Estimated by a model fitted to DFT

[surrogate hybrid DFT (HSE06)] C (space group Fd-3m), N on C's site next to O on C's site (remark: shallow levels aren't counted): (+/0) donor level above the valence band = 2.21 eV
[ML-predicted hybrid DFT (HSE06)] zincblende GaAs (space group F-43m), magnesium dopant on a gallium site paired with a tungsten dopant on a gallium site (MgGa–WGa) (remark: shallow levels aren't counted): (2+/+) double donor level above the valence band = 0.42 eV